These calculated values have been blurred a little, so none is exact

We ran approximate HSE06 on a complex of an Al substitutional and an Au substitutional in Si and found that its binding energy of the complex (> 0 is attractive) for (Al$_\text{Si}$–Au$_\text{Si}$)$^{0}$ from Al$_\text{Si}^{-}$ + Au$_\text{Si}^{+}$ is 1.07 eV.

We ran approximate HSE06 on a complex of B incorporated on the Al sublattice and Y incorporated on the Al sublattice in AlN and found that its binding energy of the complex (> 0 is attractive) for Fermi energy at mid-gap is 0.34 eV.

We ran approximate HSE06 on a complex of F incorporated on the O sublattice and La incorporated on the Hf sublattice in hafnon (HfSiO$_4$) and found that its binding energy of the complex (> 0 is attractive) for (F$_\text{O}$–La$_\text{Hf}$)$^{+}$ from F$_\text{O}^{+}$ + La$_\text{Hf}^{0}$ is 0.32 eV.

We ran approximate HSE06 on a complex of Fe incorporated on the Ga sublattice and Sc incorporated on the Ga sublattice in GaN and found that its (+/0) defect level below the bottom of the conduction band is 3.11 eV.

We ran approximate HSE06 on a complex of Al incorporated on the Si sublattice and H at an interstitial site in quartz (SiO$_2$) [P3$_2$21] and found that its binding energy of the complex (> 0 is attractive) for neutral pair from neutral constituents is 5.96 eV.

When Ti interstitial migration in monoclinic HfO$_2$ [P2$_1$/c] (monoclinic, q=+4) is calculated with approximate r2SCAN, the migration energy along [1 0 1] is 1.81 eV.

When Zr on Sc's site next to a vacancy of O in cubic Sc2O3 [Ia-3] is calculated with approximate HSE06, the (2+/+) defect level below the bottom of the conduction band is 1.67 eV.

When Ca interstitial migration in Ge (q=+2) is calculated with approximate HSE06, the migration barrier in all three dimensions is 0.87 eV.

We ran approximate HSE06 on a vacancy of Ge next to interstitial H in α-quartz GeO2 [P3121] (remark: v_Ge–H_i can rearrange into a lower defect; v_Ge can rearrange into a lower defect) and found that its binding energy of the complex (> 0 is attractive) for (Vac$_\text{Ge}$–H$_\text{i}$)$^{-}$ from Vac$_\text{Ge}^{2-}$ + H$_\text{i}^{+}$ is 3.35 eV.

We ran approximate HSE06 on a complex of N incorporated on the C sublattice and O at an interstitial site in 4H-SiC and found that its binding energy of the complex (> 0 is attractive) for Fermi energy at the valence band edge is 0.09 eV.

We ran approximate HSE06 on a complex of P incorporated on the Si sublattice and H at an interstitial site in zinc-blende Si$_{0.5}$Ge$_{0.5}$ (compositionally ordered alloy) (remark: P_Si(+1) can rearrange into a lower defect) and found that its binding energy of the complex (> 0 is attractive) for (P$_\text{Si}$–H$_\text{i}$)$^{0}$ from P$_\text{Si}^{+}$ + H$_\text{i}^{-}$ is 0.64 eV.

When C on O's site next to a vacancy of O in β-Ga2O3 [C2/m] is calculated with approximate HSE06, the binding energy of the complex (> 0 is attractive) for Fermi energy at the conduction band edge is 0.58 eV.